Machine-learning estimates, not calculations

{"formula": "monoclinic hafnium dioxide", "case": "pair made of Cu in an interstitial position and H in an interstitial position (Cu_i–H_i)", "xc": "ML-HSE", "pairing energy (Cu_i^• + H_i^• → (Cu_i–H_i)^••, > 0 is attractive) [eV]": 0.02}
{"formula": "α-quartz silicon(IV) oxide", "case": "pair made of O-site Te and H in an interstitial position (Te_O–H_i)", "xc": "ML-HSE", "pairing energy (Te_O^• + H_i^• → (Te_O–H_i)^••, > 0 is attractive) [eV]": -0.53}
{"formula": "aluminium nitride", "case": "pair made of Al-site Y and an Al self-interstitial (Y_Al–Al_i)", "xc": "ML-estimated HSE", "pairing energy (Fermi level in the middle of the gap, > 0 is attractive) [eV]": 0.74}
{"formula": "theta-aluminium oxide", "case": "pair made of Al-site Li and H in an interstitial position (Li_Al–H_i)", "xc": "ML-HSE", "pairing energy (Li_Al^× + H_i^• → (Li_Al–H_i)^•, > 0 is attractive) [eV]": 0.88}
{"formula": "monoclinic ordered Hf0.5Zr0.5O2", "sg": "No. 7", "case": "pair made of Hf-site Ge and Zr-site W (Ge_Hf–W_Zr), ordered alloy", "xc": "surrogate HSE", "pairing energy (neutral pair from neutral constituents, > 0 is attractive) [eV]": 0.14}
{"formula": "wurtzite GaN", "sg": "P63mc", "case": "Ge on Ga's site next to interstitial Li", "xc": "ML-predicted HSE", "pairing energy (Fermi level at the conduction band minimum, > 0 is attractive) [eV]": -0.47}
{"formula": "monoclinic gallia", "case": "pair made of Ga-site Na and Ga-site Si (Na_Ga–Si_Ga)", "xc": "ML-predicted HSE", "pairing energy (Na_Ga^× + Si_Ga^• → (Na_Ga–Si_Ga)^•, > 0 is attractive) [eV]": 0.48}
{"formula": "rhombohedral lanthanum aluminum oxide", "sg": "No. 167", "case": "pair made of La-site B and Al-site Ga (B_La–Ga_Al)", "xc": "ML-estimated HSE", "pairing energy (B_La^•• + Ga_Al^• → (B_La–Ga_Al)^•••, > 0 is attractive) [eV]": 0.23}
{"formula": "4H-carborundum", "sg": "No. 186", "case": "pair made of C-site Au and a Si antisite on the C site (Au_C–Si_C)", "xc": "ML-estimated HSE", "pairing energy (neutral pair from neutral constituents, > 0 is attractive) [eV]": 0.57}
{"formula": "zinc monoselenide", "case": "pair made of Se-site S and N in an interstitial position (S_Se–N_i)", "xc": "estimated HSE", "pairing energy (S_Se^× + N_i′ → (S_Se–N_i)′, > 0 is attractive) [eV]": 0.3}
{"formula": "cubic indium sesquioxide", "case": "pair made of In-site Mo and Li in an interstitial position (Mo_In–Li_i)", "xc": "surrogate HSE", "pairing energy (Fermi level at the host's own trapped hole's level, > 0 is attractive) [eV]": -0.97}
{"formula": "monoclinic ZrO2", "sg": "P21/c", "case": "Mn on Zr's site next to Si on Zr's site", "xc": "ML-predicted HSE", "pairing energy (Mn_Zr′′ + Si_Zr′ → (Mn_Zr–Si_Zr)′′′, > 0 is attractive) [eV]": 0.18}
{"formula": "germanium", "case": "pair made of H in an interstitial position and Ni in an interstitial position (H_i–Ni_i)", "xc": "ML-HSE", "pairing energy (Fermi level at the conduction band minimum, > 0 is attractive) [eV]": 0.58}
{"formula": "elemental silicon", "case": "pair made of Cu in an interstitial position and Mn in an interstitial position (Cu_i–Mn_i)", "xc": "ML-HSE", "pairing energy (neutral pair from neutral constituents, > 0 is attractive) [eV]": 0.87}
{"formula": "beta-trisilicon tetranitride", "case": "pair made of N-site I and O in an interstitial position (I_N–O_i)", "xc": "ML-HSE", "pairing energy (Fermi level at the conduction band minimum, > 0 is attractive) [eV]": 0.3}
{"formula": "tetragonal zirconium(IV) silicate", "sg": "No. 141", "case": "pair made of Zr-site B and Cl in an interstitial position (B_Zr–Cl_i)", "xc": "ML-predicted HSE", "pairing energy (B_Zr^× + Cl_i^• → (B_Zr–Cl_i)^•, > 0 is attractive) [eV]": 2.34}
{"formula": "cubic diamond (carbon)", "case": "pair made of N at a substitutional site and Te at a substitutional site (N_C–Te_C)", "xc": "ML-estimated HSE", "pairing energy (neutral pair from neutral constituents, > 0 is attractive) [eV]": 2.58}
{"formula": "cubic boron nitride", "sg": "No. 216", "case": "pair made of B-site C and B-site P (C_B–P_B)", "xc": "ML-predicted HSE", "pairing energy (Fermi level at the conduction band minimum, > 0 is attractive) [eV]": 1.46}
{"formula": "monoclinic indium gallium zinc oxide", "sg": "No. 10", "case": "pair made of In-site Hf and Zn-site Si (Hf_In–Si_Zn), ordered alloy", "xc": "estimated HSE", "pairing energy (Hf_In^• + Si_Zn^•• → (Hf_In–Si_Zn)^•••, > 0 is attractive) [eV]": -0.39}
{"formula": "gallium monoarsenide", "case": "pair made of Ga-site Si and Ga-site Y (Si_Ga–Y_Ga)", "xc": "ML-HSE", "pairing energy (Fermi level at the conduction band minimum, > 0 is attractive) [eV]": 0.08}
{"formula": "aluminium arsenide", "case": "pair made of As-site C and N in an interstitial position (C_As–N_i)", "xc": "ML-estimated HSE", "pairing energy (C_As′ + N_i^• → (C_As–N_i)^×, > 0 is attractive) [eV]": 1.25}
{"formula": "α-quartz germanium oxide", "case": "pair made of F in an interstitial position and Na in an interstitial position (F_i–Na_i)", "xc": "surrogate HSE", "pairing energy (Fermi level in the middle of the gap, > 0 is attractive) [eV]": 1.29}
{"formula": "cubic Y2O3", "sg": "Ia-3", "case": "Ga on Y's site next to Zn on Y's site", "xc": "surrogate HSE", "pairing energy (Ga_Y^× + Zn_Y′ → (Ga_Y–Zn_Y)′, > 0 is attractive) [eV]": 0.35}
{"formula": "indium monophosphide", "case": "pair made of In-site Y and N in an interstitial position (Y_In–N_i)", "xc": "surrogate HSE", "pairing energy (Y_In^× + N_i^• → (Y_In–N_i)^•, > 0 is attractive) [eV]": 0.38}